Estimates, from a fitted model

Table. ML-estimated heat conductivity [W/(m K)].
TbPrO3 is 2.0
Fe0.4116Co0.0084Ti2S4 is 1.7
Ti0.53W0.47S2 is 7.1
Zr1.12Ir0.98Sb0.72Bi0.18 (F-43m, cubic) is 5.9
CoSbSCl2 is 1.2
YTlTe2O8 is 2.1
Ga(TeO4)F is 6.6
RbAgSe is 0.9
BaGa4O7 is 3.5
Nb2PdS6 (C2/m, monoclinic) is 13
Co0.2CuSn1.8S4 is 1.3
BaIn1.62Ga0.38Te4 is 0.65
Eu5Al2Sb6 (Pbam) is 1.3
FeSbAs is 6.3
MgZnS2 is 6.8
KIn(TeO4)2 (C2/c, monoclinic) is 3.5
SrSi2As2 is 5.5
CdH2S4Se is 1.2
InTe3Sn is 0.56
Zn0.7Be0.3S is 6.6
Al4Se3 is 2.0
Ti3Mo2Se8S2 is 3.0
Lu6Sb2Ru is 4.0
CuTi1.67Fe0.33S4 is 1.4